Machine-learning estimates, not calculations

2H-WSe2 [P63/mmc], P_Se substitution paired with a Zr_W substitution; estimated HSE06; binding energy (Fermi level at the conduction band's bottom): -1.11 eV
cuprite Cu2O, Hf_Cu-La_Cu pair; surrogate HSE06; binding energy for E_F pinned at the valence band's top: -0.67 eV
sinoite (Si2N2O), P_O-Y_Si complex; surrogate HSE06 (remark: shallow levels aren't counted); energy of the +3/+2 transition above the valence band top: 0.91 eV
zinc-blende GaAs, complex of S on the As site and interstitial Li; surrogate HSE06; stabilization energy of the pair in S_As(+1) + Li_i(+1) + 2 e⁻ → S_As–Li_i(0): -0.03 eV
corundum (Al2O3), Al monovacancy next to the Na_i defect; ML-HSE06 (remark: shallow levels aren't counted); +3/+2 transition level relative to the CBM (downward): 7.98 eV
wurtzite GaN [P63mc], Na at a Ga site next to Ta at a Ga site; ML-estimated HSE06 (remark: shallow levels aren't counted); depth of the +1/0 level below the CBM: 2.79 eV
4H-SiC, Cl_C-N_C complex; ML-HSE06; charge-neutral pair binding energy: 1.12 eV
wurtzite AlN [P63mc], nearest-neighbour pair of the Sc-on-Al substitution and interstitial Na; ML-predicted HSE06; binding energy (positive if they attract) (Sc_Al(0) + Na_i(+1) → Sc_Al–Na_i(+1)): 0.17 eV
diamond, Cr at a site normally held by C as a nearest neighbour of Ge substituting for C; ML-estimated HSE06; binding energy of the complex formed via Cr_C(+1) + Ge_C(0) → Cr_C–Ge_C(+1): -0.8 eV
zinc-blende ZnTe, K on Zn's site next to Ta on Zn's site; surrogate HSE06; fixed-charge binding energy for K_Zn(-1) + Ta_Zn(0) → K_Zn–Ta_Zn(-1): 0.09 eV
monoclinic HfO2 [P21/c], substitutional barium on the hafnium sublattice next to lithium in place of one hafnium atom; surrogate HSE06; binding energy (positive if they attract) (Fermi level at the host's own trapped hole's level): 1.07 eV
silicon, Ag_Si-Si_i complex; ML-HSE06 (remark: shallow levels aren't counted); transition level above valence band (+1/0): 0.67 eV
quartz-type GeO2, complex of Te substituting for O and P substituting for Ge at nearest-neighbour separation; ML-predicted HSE06; complex binding energy, P_Ge(+1) + Te_O(+3) → P_Ge–Te_O(+4): -1.14 eV
beta-Ga2O3 [C2/m], complex of an extra, interstitial Ga atom and a Ga atom at an interstitial site; ML-estimated HSE06 (remark: shallow levels aren't counted); transition level above valence band (+4/+2): 3.08 eV
InGaZnO4 [P2/m], complex of an interstitial Fe atom and the Ca-on-Ga substitution at nearest-neighbour separation, an ordered alloy; estimated HSE06; binding energy (positive if they attract) (between neutral defects): 2.96 eV
tetragonal SrTiO3 [I4/mcm], Ag on Sr's site next to Ge on Ti's site; estimated HSE06 (remark: shallow levels aren't counted); transition level above valence band (0/-1): 0.66 eV
monoclinic ZrO2, Zn-on-Zr substitution paired with an extra Cl atom between lattice sites at nearest-neighbour distance; ML-HSE06 (remark: shallow levels aren't counted); position of the -1/-2 level above the VBM: 2.91 eV
bixbyite In2O3, nearest-neighbour configuration of the Ca_In substitutional defect and Co at an interstitial site; ML-predicted HSE06 (remark: shallow levels aren't counted); depth of the +2/+1 level below the CBM: 1.37 eV
α-Ge, complex of P at a Ge site and Te replacing a Ge atom; estimated HSE06; binding energy (positive if they attract) (between neutral defects): 0.33 eV
In0.5Ga0.5As, with In and Ga in alternate (001) planes (the real alloy is mostly random), interstitial Ru atoms [0]; ML-estimated HSE06; migration barrier: 0.65 eV
garnet Y3Al5O12, 0 state of Ta(i); ML-estimated HSE06; migration enthalpy: 1.17 eV
BN [F-43m], +1 state of the Br interstitial, zinc-blende; ML-r2SCAN; rate-limiting migration barrier: 2.91 eV
BAs [F-43m], B-site La with an adjacent B vacancy with charge +3, zinc-blende; surrogate r2SCAN; migration energy: 4.15 eV
hexagonal La2O3 [P-3m1], carbon replacing an oxygen atom beside a carbon atom occupying a lanthanum site; ML-HSE06; association energy for C_La(+1) + C_O(+2) → C_La–C_O(+3): 3.33 eV